Q: What does ML-r2SCAN meta-GGA give for the Sc-Pt-Au compound Sc$_{2}$Pt$_{2}$Au (space group P4/mbm, no. 127)?
A: The enthalpy of formation is -1.11 eV/atom.

Task: estimate the ML-r2SCAN meta-GGA result for the La-Sc compound La$_{5}$Sc$_{4}$ (space group P6/m, no. 175).
Answer: enthalpy of formation 0.07 eV/atom